Values estimated by a neural network for possibly hypothetical materials

Q: What does ML-r²SCAN+rVV10 give for Fm-3m NiSi2(110) on R-3m As(0001) (remark: this method failed a lab check)?
A: The ideal work of separation is 0.69 J/m^2.